Approximate values: calculated results with some random noise added.

Entry for O on N's site next to a vacancy of N in wurtzite AlN (P63mc): approximate PBE0 metastable transition level above valence band (+3/+2) = 0.90 eV.
For a substitutional O impurity at the N site neighboring a substitutional O impurity at the N site in BN (boron nitride) (F$\bar{4}$3m), the metastable transition level above valence band (+1/0) at the approximate r2SCAN level of theory is 2.33 eV.
With the approximate HSE06 functional, the metastable transition level above valence band (0/-1) for a substitutional B impurity at the Si site neighboring a substitutional Mg impurity at the Si site in β-trisilicon tetranitride (P6$_3$/m) works out to about 1.50 eV.
Applied to a substitutional C impurity at the O site neighboring a substitutional Si impurity at the Ga site in β-gallium sesquioxide, approximate HSE06 gives the metastable transition level above valence band (+2/+1) as 1.7 eV.
Approximate HSE06 puts the metastable transition level above valence band (+1/0) for Be on a lattice site neighboring the C self-interstitial in cubic diamond (carbon) (remark: Be_C–C_i(0) has rearranged away from the named sites) at about 2.94 eV.
This section concerns a substitutional F impurity at the O site neighboring a substitutional Si impurity at the Hf site in HfZrO$_4$ (hafnium zirconate) (Pc, atomically ordered alloy), whose metastable transition level above valence band (0/-1) in approximate r2SCAN is about 4.29 eV.
